Surrogate-model predictions

{"compound": "monoclinic Ga2O3", "system": "one Sb atom in place of a host Ga atom and substitutional Mo on the Ga site side by side", "method": "ML-estimated HSE06", "E_B (neutral) [eV]": 0.08}
{"compound": "silicon", "system": "one Ga atom in place of a host Si atom adjacent to Ag on the Si sublattice", "method": "estimated HSE06", "fixed-charge binding energy for Ag_Si(+1) + Ga_Si(-1) + h⁺ → Ag_Si–Ga_Si(+1) [eV]": 1.28}
{"compound": "ceria (CeO2)", "space_group": "Fm-3m", "system": "O vacancy beside substitutional Ge on the Ce sublattice", "method": "ML-predicted HSE06", "defect-pair binding energy for Ge_Ce(0) + v_O(+2) → Ge_Ce–v_O(+2) [eV]": 0.68}
{"compound": "monoclinic ZrO2", "space_group": "P21/c", "system": "Al_Zr-O_Zr complex", "method": "surrogate HSE06", "binding energy at E_F = mid-gap [eV]": 0.63}
{"compound": "β-Si3N4", "system": "B_Si-Sn_Si pair", "method": "surrogate HSE06", "binding energy in the neutral charge state [eV]": 0.32}
{"compound": "zinc-blende CdTe", "system": "nearest-neighbor pair of interstitial Cl and a C_i interstitial", "method": "surrogate HSE06", "remark": "shallow levels aren't counted", "position of the +1/-1 level above the VBM [eV]": 0.85}
{"compound": "4H-SiC", "system": "As_C substitutional defect with As at a site normally held by Si as its nearest neighbour", "method": "ML-HSE06", "remark": "shallow levels aren't counted", "+2/+1 level, VBM-referenced [eV]": 2.62}
{"compound": "fluorite CaF2", "system": "complex of Ca at an interstitial site and Ge substituting for Ca at nearest-neighbour separation", "method": "ML-estimated HSE06", "fixed-charge binding energy for Ge_Ca(-2) + Ca_i(0) → Ge_Ca–Ca_i(-2) [eV]": 3.21}
{"compound": "wurtzite GaN", "space_group": "P63mc", "system": "Mn_Ga-Cl_i complex", "method": "surrogate HSE06", "remark": "shallow levels aren't counted", "transition level above valence band (+2/+1) [eV]": 0.26}
{"compound": "HfO2", "system": "Y_int, q = +3, polar orthorhombic", "method": "surrogate HSE06", "kinetic barrier to long-range diffusion [eV]": 2.49}
{"compound": "alpha-SnO", "space_group": "P4/nmm", "system": "As at a site normally held by O next to Sn at a site normally held by O", "method": "estimated HSE06", "remark": "shallow levels aren't counted", "+3/+1 thermodynamic level (from VBM) [eV]": 0.41}
{"compound": "wurtzite AlN", "space_group": "P63mc", "system": "Re at an Al site next to a N interstitial", "method": "estimated HSE06", "remark": "shallow levels aren't counted", "ε(0/-1) referenced to the valence band edge [eV]": 3.86}